Approximate values: calculated results with some random noise added.

The approximate r2SCAN+rVV10 with HSE06 band edges data give the hole barrier from the lower sheet into the upper for a CaI2/SnSe2 van der Waals heterostructure (remark: this method failed a lab check: barrier for holes) as about 1.28 eV.
Note that the approximate r2SCAN+rVV10 with HSE06 band edges hole barrier from the lower sheet into the upper for Mo0.5W0.5S2 on ZrS2 (remark: this method failed a lab check: barrier for holes) is -0.46 eV.
As for a MoSeS/WTeS van der Waals heterostructure (remark: this method failed a lab check: barrier for holes), the hole barrier from the lower sheet into the upper with approximate r2SCAN+rVV10 with HSE06 band edges comes out at 0.3 eV.
Within approximate r2SCAN+rVV10 with HSE06 band edges, the hole barrier from the lower sheet into the upper for GaS on BiI3 (remark: this method failed a lab check: barrier for holes) comes to about -0.34 eV.
For a system consisting of a BiTeI/W0.25Mo0.75S2 van der Waals heterostructure (remark: this method failed a lab check: barrier for holes), the approximate r2SCAN+rVV10 with HSE06 band edges hole barrier from the lower sheet into the upper is about 0.4 eV.
In the approximate r2SCAN+rVV10 with HSE06 band edges description of a BiOCl/BiITe van der Waals heterostructure (remark: this method failed a lab check: barrier for holes), the hole barrier from the lower sheet into the upper is 2.73 eV.
This section concerns ZnPS3 on phosphorene (remark: this method failed a lab check: barrier for holes), whose hole barrier from the lower sheet into the upper in approximate r2SCAN+rVV10 with HSE06 band edges is about 1.1 eV.
System: LaOCl on CaFI (remark: this method failed a lab check: barrier for holes); functional: approximate r2SCAN+rVV10 with HSE06 band edges; hole barrier from the lower sheet into the upper: 0.8 eV.
The approximate r2SCAN+rVV10 with HSE06 band edges hole barrier from the lower sheet into the upper for a BiOI/HfNCl van der Waals heterostructure (remark: this method failed a lab check: barrier for holes) is -0.9 eV.
